Surrogate-model predictions

β-Ga2O3 (C2/m), C on O's site next to interstitial Ni
functional: ML-HSE06
remark: shallow levels aren't counted
transition level below conduction band (0/-1): 0.23 eV

zircon, ZrSiO4, nearest-neighbour configuration of Nb substituting for Zr and substitutional La on the Zr site
functional: ML-predicted HSE06
remark: shallow levels aren't counted
0/-1 thermodynamic level (from VBM): 4.12 eV

monoclinic HfO2, complex of a copper interstitial and an oxygen atom at an interstitial site
functional: ML-HSE06
binding energy of the pair in charge state -1: 0.92 eV

wurtzite GaN, Hf replacing a Ga atom next to a Ga interstitial
functional: ML-HSE06
association energy for Hf_Ga(+1) + Ga_i(+3) → Hf_Ga–Ga_i(+4): -1.05 eV

GeO2 (P42/mnm), Ca migration by the interstitial mechanism, rutile, charge +2
functional: ML-estimated HSE06
migration barrier: 0.45 eV

monoclinic ZrO2 (P21/c), complex of Al at a Zr site and Ba in place of one Zr atom
functional: ML-HSE06
binding energy for Al_Zr(0) + Ba_Zr(0) → Al_Zr–Ba_Zr(0): 1.89 eV

GaP (F-43m), Co(i) [+3], zinc-blende
functional: ML-estimated r2SCAN
energy barrier for diffusion (excluding formation): 1.34 eV

bixbyite In2O3, nearest-neighbour configuration of the Re-on-In substitution and a single Mo atom replacing In
functional: ML-predicted HSE06
remark: shallow levels aren't counted
+4/+3 thermodynamic level (from VBM): 1.39 eV

α-quartz SiO2, P_Si-Se_O pair
functional: estimated HSE06
binding energy (positive if they attract) (P_Si(-1) + Se_O(0) → P_Si–Se_O(-1)): 1.39 eV

InGaZnO4 (P2/m), nearest-neighbour configuration of an extra H atom between lattice sites and one Ca atom in place of a host Ga atom, an ordered alloy
functional: ML-HSE06
binding energy (positive if they attract) (Ca_Ga(-1) + H_i(+1) → Ca_Ga–H_i(0)): 0.74 eV

4H-SiC, vanadium incorporated on the C sublattice complexed with Ti incorporated on the Si sublattice
functional: ML-estimated HSE06
remark: shallow levels aren't counted
(+/0) donor level above the valence band: 1.84 eV

HfZrO4 (Pc), nearest-neighbor pair of lanthanum substituting for hafnium and substitutional potassium on the hafnium sublattice, an ordered alloy
functional: ML-HSE06
fixed-charge binding energy for K_Hf(+1) + La_Hf(+1) → K_Hf–La_Hf(+2): 0.21 eV

orthorhombic Si2N2O, P replacing a Si atom paired with a Li_i interstitial
functional: estimated HSE06
binding energy (positive if they attract) (P_Si(+1) + Li_i(+1) → P_Si–Li_i(+2)): -0.79 eV

zinc-blende GaAs, La at a site normally held by Ga and the Ga-on-As substitution on neighbouring sites
functional: ML-HSE06
E_B (neutral): 0.45 eV

2H-WSe2 (P63/mmc), Ga_W-Se_i pair
functional: estimated HSE06
charge-conserving binding energy for Ga_W(-1) + Se_i(0) → Ga_W–Se_i(-1): 0.21 eV

silicon, 1NN complex of interstitial Cu with one Sb atom in place of a host Si atom
functional: ML-predicted HSE06
remark: shallow levels aren't counted
(+2/+1) level measured from the valence band maximum: 0.63 eV

sapphire (Al2O3), La_Al-Cr_i pair
functional: ML-predicted HSE06
remark: shallow levels aren't counted
ε(+4/+3) − E_V: 0.02 eV

ZnO (P63mc), Mn atom at an interstitial site in the +1 charge state, wurtzite
functional: estimated r2SCAN
migration energy: 0.73 eV

wurtzite AlN, substitutional Sr on the Al site next to B substituting for Al
functional: ML-HSE06
remark: shallow levels aren't counted
ε(+1/0) above the valence band maximum: 0.81 eV

bulk 2H-MoS2, single I atom replacing S as a nearest neighbour of Ta on the Mo sublattice
functional: ML-estimated HSE06
binding energy in the neutral charge state: 1.99 eV

germanium, C_Ge-Te_Ge complex
functional: estimated HSE06
complex binding energy with E_F at the valence band's top: -0.21 eV

hexagonal La2O3 (P-3m1), Cl at a site normally held by O next to the Li_i defect
functional: ML-estimated HSE06
complex binding energy, Cl_O(-1) + Li_i(-1) → Cl_O–Li_i(-2): 0.22 eV

cuprite Cu2O, Ti(i) carrying total charge 0
functional: ML-estimated r2SCAN
long-range migration barrier: 0.89 eV

zinc-blende InP, empty P lattice site in the first coordination shell of Y occupying one In site
functional: surrogate HSE06
binding energy of the complex formed via Y_In(0) + v_P(-1) → Y_In–v_P(-1): 0.31 eV

zinc-blende ZnTe, first-neighbour pair formed by an empty Te lattice site and the C_Zn substitutional defect
functional: estimated HSE06
remark: shallow levels aren't counted
energy of the +2/0 transition above the valence band top: 0.95 eV

fluorite CaF2, Ge(Ca) diffusing via V(Ca) [0]
functional: ML-r2SCAN
migration barrier: 1.99 eV

cubic GaSb, Mo on Ga's site next to Sn on Ga's site
functional: ML-HSE06
fixed-charge binding energy (q = +1): 0.05 eV

fcc Cu, vacancy-mediated Zn_Cu (V_Cu partner)
functional: estimated r2SCAN
rate-limiting migration barrier: 0.81 eV

zinc-blende CdTe, I_Te-S_Te pair
functional: ML-HSE06
charge-conserving binding energy for I_Te(+1) + S_Te(0) → I_Te–S_Te(+1): 0.08 eV

rock-salt MgO, F in place of one O atom paired with a Sr_Mg substitution
functional: ML-HSE06
binding energy of the neutral pair: 0.44 eV

BN (F-43m), Cu in place of one B atom paired with Sr at a B site
functional: ML-HSE06
binding energy of the +1 complex: 1.47 eV

TiO2 (I41/amd), migration of interstitial Pt, anatase, charge +4
functional: surrogate r2SCAN
energy barrier for diffusion (excluding formation): 1.9 eV